Estimated by a model fitted to DFT

formula	method	remark	interface separation energy [J/m2]
Nb2B3(111) (Cmcm)/CoAl(110) (Pm-3m)	ML-predicted r2SCAN+rVV10	-	3.9
P63/mmc Co(0001) on P63/mcm Nb5N6(0001)	ML-predicted r2SCAN+rVV10	-	2.6
VTc(110) (Pm-3m)/GaF3(01-12) (R-3c)	ML-predicted r2SCAN+rVV10	this method failed a lab check: work of separation	1.3
TiW(111) (Fd-3m) [bcc (111)]/CoSn(0001) (P6/mmm)	ML-predicted r2SCAN+rVV10	-	4.6
P6/mmm TaB2(0001) on R-3 ZnSnF6(11-20)	ML-predicted r2SCAN+rVV10	this method failed a lab check: work of separation	1.8
MoP(0001) (P-6m2)/Fe3Si(110) (Fm-3m)	ML-predicted r2SCAN+rVV10	-	5.1
Cmc21 Zn2PN3(100) on I41/amd ThSiO4(110)	ML-predicted r2SCAN+rVV10	-	0.8
Pm-3m CoGa(110) on R-3m RbNdO2(10-14)	ML-predicted r2SCAN+rVV10	this method failed a lab check: work of separation	0.8